Machine-learning estimates, not calculations

A H interstitial defect neighboring a Co interstitial defect in ferroelectric orthorhombic hafnia was studied in ML-estimated HSE06, where its pairing energy (> 0 is attractive) for (Co_i–H_i)^0 formed from Co_i^+1 + H_i^-1 equals 0.56 eV. Within ML-predicted HSE06, a vanadium interstitial defect neighboring a S atom occupying a C lattice site in 4H-silicon carbide (P63mc) is found to have a pairing energy (> 0 is attractive) for (S_C–vanadium_i)^+1 formed from S_C^+1 + vanadium_i^0 of 1.33 eV.